Machine-learning estimates, not calculations

4H-silicon carbide, complex of a sodium interstitial and tin on the silicon site by ML-estimated HSE06 => E_bind (> 0 is attractive) for Fermi energy at mid-gap 0.13 eV
fluorite calcium fluoride, complex of a hydrogen interstitial and arsenic on the fluorine site by ML-predicted HSE06 => E_bind (> 0 is attractive) for (As_F-H_i)[3-] formed from As_F[2-] + H_i[-] -0.58 eV
Cu2O in Pn-3m, Mo migration by the interstitial mechanism, cuprite, charge +2 by ML-estimated r²SCAN => migration barrier 0.84 eV
alpha-quartz SiO2 in P3221, S on O's site next to interstitial F by ML-predicted HSE06 (remark: shallow levels aren't counted) => transition level ε(3+/2+) measured from the VBM 0.12 eV
SnO in P4/nmm, C migration by the interstitial mechanism, tetragonal, charge +2 by ML-predicted r²SCAN => migration barrier 1.06 eV
α-Al2O3 in R-3c, Fe on Al's site next to interstitial O by ML-estimated HSE06 => E_bind (> 0 is attractive) for Fermi energy at mid-gap 0.63 eV
A-type lanthanum oxide, complex of strontium on the lanthanum site and lutetium on the lanthanum site by surrogate HSE06 => E_bind (> 0 is attractive) for (Lu_La-Sr_La)[0] formed from Lu_La[0] + Sr_La[0] 0.26 eV
baddeleyite (zirconia), complex of a sodium interstitial and iron on the zirconium site by estimated HSE06 (remark: shallow levels aren't counted) => transition level ε(+/0) measured from the VBM 0.99 eV